Machine-learning estimates, not calculations

Q: What does ML-estimated r²SCAN+rVV10 give for TiAl (101)/NbN (001) (rock salt type) (remark: this method has passed no lab check, and failed one on pairs that react)?
A: The work of separation (WoS) is 2.4 J/m^2.

Task: estimate the ML-estimated r²SCAN+rVV10 result for a Th (100) (Fm3̄m)/NbFeSb (110) (F4̄3m) stack (remark: this method failed a lab check: work of separation).
Answer: work of interfacial separation 3.1 J/m^2

Q: What does ML-estimated r²SCAN+rVV10 give for an In (101) (I4/mmm)/Mg₃Nb₆O₁₁ (011̄2) (P3̄m1) stack (remark: this method failed a lab check: work of separation)?
A: The work of interfacial separation is 1.1 J/m^2.

Task: estimate the ML-estimated r²SCAN+rVV10 result for a SrGa₄ (101) (I4/mmm)/TaB₂ (101̄1) (P6/mmm) stack.
Answer: work of interfacial separation 2.2 J/m^2

Q: What does ML-estimated r²SCAN+rVV10 give for a Ti₂InN (0001) (P6₃/mmc)/MnO₂ (101) (P4₂/mnm) stack (remark: this method failed a lab check: work of separation)?
A: The work of interfacial separation is 6.6 J/m^2.

Task: estimate the ML-estimated r²SCAN+rVV10 result for a Re (101̄0) (P6₃/mmc)/Nb₆C₅ (021) (C2/m) stack.
Answer: work of interfacial separation 5.1 J/m^2

Task: estimate the ML-estimated r²SCAN+rVV10 result for a Cu₂GeTe₃ (121) (Imm2)/SiO₂ (011̄1) (P3₂21) stack (remark: this method failed a lab check: work of separation).
Answer: work of interfacial separation 0.9 J/m^2

Task: estimate the ML-estimated r²SCAN+rVV10 result for a ScAl₃ (110) (Pm3̄m)/CoPt (101) (P4/mmm) stack.
Answer: work of interfacial separation 3.5 J/m^2

Q: What does ML-estimated r²SCAN+rVV10 give for a PdGa (100) (P2₁3)/ZrW₂ (100) (Fd3̄m) stack?
A: The work of interfacial separation is 3.8 J/m^2.

Q: What does ML-estimated r²SCAN+rVV10 give for a W₂C (101) (Pbcn)/Na (111) (Im3̄m) stack?
A: The work of interfacial separation is 1.6 J/m^2.

Task: estimate the ML-estimated r²SCAN+rVV10 result for a SrNbO₃ (010) (Pnma)/NaBr (100) (Fm3̄m) stack (remark: this method failed a lab check: work of separation).
Answer: work of interfacial separation 1.1 J/m^2

Q: What does ML-estimated r²SCAN+rVV10 give for a MoTe₂ (0001) (P6₃/mmc)/BeP₂ (111̄) (C2/c) stack?
A: The work of interfacial separation is 0.4 J/m^2.

Task: estimate the ML-estimated r²SCAN+rVV10 result for a K₂HgO₂ (001) (I4/mmm)/CaO (100) (Fm3̄m) stack.
Answer: work of interfacial separation 0.3 J/m^2

Q: What does ML-estimated r²SCAN+rVV10 give for P63mc Ru7B3(0001) on Im-3m Li(111)?
A: The work of interfacial separation is 3.3 J/m^2.

Task: estimate the ML-estimated r²SCAN+rVV10 result for a CuSe₂ (010) (Pnnm)/Al₆Ge₅ (101̄1) (R3̄c) stack (remark: this method failed a lab check: work of separation).
Answer: work of interfacial separation 1.4 J/m^2

Q: What does ML-estimated r²SCAN+rVV10 give for a Co₂Al₉ (001) (P2₁/c)/TiAlN₂ (001) (P4/mmm) [rock salt (100)] stack?
A: The work of interfacial separation is 2.4 J/m^2.

Q: What does ML-estimated r²SCAN+rVV10 give for Cmcm V2B3(010) on Im-3m Cr(111)?
A: The work of interfacial separation is 5.3 J/m^2.

Task: estimate the ML-estimated r²SCAN+rVV10 result for a FeRh (110) (Pm3̄m)/TiAl₃ (001) (I4/mmm) stack.
Answer: work of interfacial separation 3.7 J/m^2

Q: What does ML-estimated r²SCAN+rVV10 give for Mg (0001)/TaN (112̄0) (ε-TaN structure) (remark: this method has passed no lab check, and failed one on pairs that react)?
A: The work of separation (WoS) is 2 J/m^2.

Q: What does ML-estimated r²SCAN+rVV10 give for a PtIn₂ (111) (Fm3̄m)/La (0001) (P6₃/mmc) stack?
A: The work of interfacial separation is 2.1 J/m^2.

Q: What does ML-estimated r²SCAN+rVV10 give for Ir (001)/Ta-terminated TaN (101̄1) (tungsten carbide structure) (remark: this method has passed no lab check, and failed one on pairs that react)?
A: The work of separation (WoS) is 5.9 J/m^2.

Q: What does ML-estimated r²SCAN+rVV10 give for P42/mbc SeO2(100) on I41/amd LuPO4(110)?
A: The work of interfacial separation is 0.6 J/m^2.

Q: What does ML-estimated r²SCAN+rVV10 give for a SrPd₂ (100) (Fd3̄m)/WC (101̄0) (P6̄m2) stack?
A: The work of interfacial separation is 3 J/m^2.

Q: What does ML-estimated r²SCAN+rVV10 give for Pt(001) on C-ended Ti3AlC(111) (antiperovskite structure) (remark: this method has passed no lab check, and failed one on pairs that react)?
A: The work of separation (WoS) is 5.5 J/m^2.

Q: What does ML-estimated r²SCAN+rVV10 give for Fm-3m TiN(100) on Fm-3m Co(100)?
A: The work of interfacial separation is 2.6 J/m^2.

Q: What does ML-estimated r²SCAN+rVV10 give for a ZrTe (101̄1) (P6̄m2)/Pd₂Ge (112̄1) (P6̄2m) stack?
A: The work of interfacial separation is 2.7 J/m^2.

Q: What does ML-estimated r²SCAN+rVV10 give for Pnma CsPbBr3(010) on P21/c LaTaO4(001)?
A: The work of interfacial separation is 0.7 J/m^2.

Task: estimate the ML-estimated r²SCAN+rVV10 result for an Y₂C (0001) (R3̄m)/Os (101̄1) (P6₃/mmc) stack.
Answer: work of interfacial separation 3.9 J/m^2

Q: What does ML-estimated r²SCAN+rVV10 give for a MoP (101̄0) (P6̄m2)/Y₅Si₃ (101̄0) (P6₃/mcm) stack?
A: The work of interfacial separation is 3 J/m^2.

Task: estimate the ML-estimated r²SCAN+rVV10 result for a BaAg₅ (101̄0) (P6/mmm)/CsF (100) (Fm3̄m) stack (remark: this method failed a lab check: work of separation).
Answer: work of interfacial separation 0.4 J/m^2

Q: What does ML-estimated r²SCAN+rVV10 give for a ZnSiN₂ (100) (Pna2₁)/GaN (101̄0) (P6₃mc) stack?
A: The work of interfacial separation is 4 J/m^2.

Task: estimate the ML-estimated r²SCAN+rVV10 result for a Pt (100) (Fm3̄m)/ScSe (100) (Fm3̄m) stack.
Answer: work of interfacial separation 3.7 J/m^2